# Approximate values from a learned model for known or invented materials (not calculations)

ML-r2SCAN+rVV10 run on Sr3P2(110) (space group I-42d, no. 122), from the bulk band edges finished: ionization potential = 3.24 eV
ML-r2SCAN run on Zr2CdZn2 (space group P4/mbm, no. 127) finished: shear modulus = 59 GPa